Crystal, Space group, System, Theory, Remark, Result
K2Co(Ti2O4)2·6H2O, P2_1/c, -, ML-r2SCAN+U+rVV10, -, effective mass of a hole (m*h) 17 m_e
Ga2SeS2, I4_1md, S vacancy (V_{S}), ML-DD-RSH-CAM, further charges may be stable, (0/−1) acceptor level above the valence band 2.9 eV
SrMg2O3, Immm, -, ML-HSE06 with spin-orbit coupling, -, predicted band gap 5.0 eV
tetragonal ZnP2(001) covered by tetragonal PbTiO3(100), -, -, ML-r2SCAN+rVV10 with HSE06 band edges, -, ΔEv (PbTiO3 relative to ZnP2) -1.1 eV
LaZrTa3O11, C2, "neutral O vacancy (V_{O}), O-rich conditions", ML-r2SCAN+rVV10, -, E_f 6.1 eV
CdCaMo2O8, I-4m2, -, ML-r2SCAN meta-GGA, -, static εr 10
glassy 52.8TiO2·35.2SrO·8.3SiO2·3.6La2O3, -, -, ML-r2SCAN with HSE06's shift, a learned potential made the glass; this method failed a lab check, predicted Tauc-plot optical bandgap 4.5 eV
RhSc5Ag6, Cmmm, (132) face, ML-r2SCAN meta-GGA, -, E_vac − EF 3.7 eV
single-layer Bi2Se3 in contact with Cu(100), -, -, ML-r2SCAN+rVV10 with HSE06 band edges, this method failed a lab check, Ec − EF at the interface -0.8 eV
C30H24N4, P-1, -, ML-G0W0 with spin-orbit coupling, -, predicted band gap 4.3 eV
orthorhombic BaTiO3(100) covered by tetragonal BaTiO3(100), -, -, ML-r2SCAN+rVV10 with HSE06 band edges, -, ΔEv (film relative to the substrate) 0.2 eV
I4/mcm CuAl2(110) on I-42d CaGeN2(110), -, -, ML-r2SCAN+rVV10 with HSE06 band edges, this method failed a lab check, Ec − EF at the interface 1.8 eV
Ba2PbZrO5, P2_1, "neutral O vacancy (V_{O}), O-rich conditions", ML-r2SCAN meta-GGA, -, E_f 4.8 eV
bilayer WS2 (space group 160), -, -, ML-r2SCAN+rVV10, this method failed a lab check, ideal work of separation 0.34 J/m^2
Ir(001) in contact with B-ended CuAl2-structured Mo2B(001), -, -, ML-r2SCAN+rVV10, this method failed a lab check, work of separation W_sep 5.6 J/m^2
glassy Ge27As26S47, -, -, ML-r2SCAN+D3, a learned potential made the glass, formation energy -0.1 eV atom⁻¹